Learned estimates of DFT results for possibly hypothetical materials (not calculations):

According to ML-r2SCAN, Ta2NbAu [P321] has a modulus of rigidity (G) of 69 GPa.
According to ML-r2SCAN+rVV10 with HSE06 band edges, P-6m2 NbN(10-11) on R-3c Al2O3(0001) (remark: this method failed a lab check) has an n-type Schottky barrier of 3.4 eV.
According to ML-HSE06, BaInH5 [Pnma] has an estimated bandgap energy of 3.7 eV.
According to ML-HSE06, the point defect Ta(i) in AgInW2O8 [P2/c] (remark: further charges may be stable) has a donor level (+/0) above Ev of 2.7 eV.